Estimated by a model fitted to DFT

Cmcm ScSi(001) on Pnma NdBO3(101); estimated r2SCAN+rVV10 (remark: this method failed a lab check: work of separation); work of separation (WoS): 1 J m-2
FeCo(110) grown on AuZn(111); estimated r2SCAN+rVV10; work of separation (WoS): 3 J m-2
P63/mmc Tc(0001) on Pm-3m KZnF3(110); estimated r2SCAN+rVV10 (remark: this method failed a lab check: work of separation); work of separation (WoS): 0.9 J m-2
hexagonal NbN(10-10) grown on Ca₄Sb₂O(001); estimated r2SCAN+rVV10 (remark: this method failed a lab check: work of separation); work of separation (WoS): 1 J m-2